These calculated values have been blurred a little, so none is exact

Formula  Symmetry  System  Method  Remark  Result
BAs  -  vacancy-assisted Sn on B sites (with V_B) with charge -2, zinc-blende  approximate HSE06  The r2SCAN search in 216 sites also met a path whose top is at only about 3.6 eV  migration enthalpy (in all three dimensions) 3.56 eV
HfZrO4  Pc  Mg in place of one Hf atom, an ordered alloy  approximate HSE06  the host may rearrange around Mg_Hf(+1); a lower state of Mg_Hf(+1) may be missing; the host may rearrange around Mg_Hf(0)  ε(+1/0) above the valence band maximum 1.1 eV